Output of a DFT surrogate for possibly hypothetical materials.

According to ML-optB88-vdW, the (221̄) surface of AsCu₂S₃ (No. 9) has a work function of 5.47 eV.